Surrogate-model predictions

Q: What does surrogate HSE06 give for a Fe_i interstitial paired with a H_i interstitial in silicon?
A: The pair binding energy at total charge 0 is 1.53 eV.

Task: estimate the ML-estimated HSE06 result for a single F atom replacing C directly beside substitutional Cl on the C site in 4H-SiC.
Answer: binding energy for Cl_C(-1) + F_C(+1) → Cl_C–F_C(0) 1.86 eV